Predictions of a model fitted to DFT for known or invented materials:

Calculations on tetragonal W5Nb2Ta (space group No. 139) with ML-r2SCAN meta-GGA yield a small-sphere absorption in water over the 700–1350 nm range of 4.18 μm²/μm³.